# A fitted model's guesses

Crystal, Space group, Case, Theory, Remark, Result
TiMn4B6, Cmmm, -, ML-r²SCAN, -, predicted band gap 0.0 eV
SrNi2As2, I4/mmm, -, ML-r²SCAN, without LO-TO splitting, highest optical phonon frequency at Γ 235 1/cm
Sc3Mn3Ga3B2C3O9, P63mc, -, ML-DD-RSH-CAM, -, predicted band gap 2.9 eV
Ga14CuAuS4, P4, -, ML-r²SCAN, -, Drude plasma frequency 3.4 eV
In0.1875Al0.25Ga0.5625As–InP heterointerface on GaAs(001), -, -, ML-HSE06+SOC, this method failed a lab check, valence band offset ΔEv (positive if lower in the second layer) 0.2 eV
β-Ga1.25Al0.75O3–β-Al0.25In0.5Ga1.25O3 heterointerface on β-Al0.75Ga1.25O3(001), -, -, an ML model of a dielectric-dependent hybrid+SOC, this method failed a lab check, valence band offset ΔEv (positive if lower in the second layer) -0.3 eV
Ag(001) on La-ended La2SiO5(010) (X1 oxyorthosilicate structure), -, -, ML-r²SCAN+rVV10 with HSE06 band edges, -, Ec − EF at the interface 2.5 eV
K3BSe3, P63/m, (11-20) facet, ML-r²SCAN, -, ionisation energy 3.7 eV
"amorphous SiO2/HfO2 with a mixed-oxide dipole layer (75% Li, 25% Nb)", -, -, ML-r²SCAN, a learned potential made the glass; this method failed a lab check; the HfO2 is largely crystalline, Vth shift -0.80 V
Ti2WFe, P4/mmm, (001) surface, ML-r²SCAN, -, surface formation energy 2.2 J/m2
ZrMn5AlGe3, Amm2, "V_{Mn}^0 center, in the manganese-rich limit", ML-r²SCAN, -, E_f 0.8 eV
Al2In3B35Sb24As16, Cm, -, ML-r²SCAN, -, αV/3 at room temperature 5 10⁻⁶/K